Estimated by a model fitted to DFT

formula  space group  system  method  migration barrier [eV]
wurtzite BeO  P63mc  fluorine–vacancy pair moving on the oxygen sublattice, +3 charge state  surrogate r²SCAN  1.89
anatase TiO2  I41/amd  Cr_i migration, +2 charge state  estimated r²SCAN  1.02
BN  F-43m  Re migration by the interstitial mechanism, zinc-blende, charge +1  surrogate HSE  2.2
hexagonal La2O3  P-3m1  Lu_i migration, +1 charge state  estimated r²SCAN  1.22